- intermetallic Pr₂GaCoPd₂ in P2/c, #13: ML-r²SCAN maximum plasma frequency 2.60 eV
- CdSi₆Sn₂ in C2/m, #12: ML-r²SCAN maximum plasma frequency 2.36 eV
- intermetallic CdBi₂ in C2/m, #12: ML-r²SCAN+rVV10 maximum plasma frequency 7.42 eV
- intermetallic PtAu₆Zn₁₀ in Pbcn, #60: ML-r²SCAN maximum plasma frequency 6.97 eV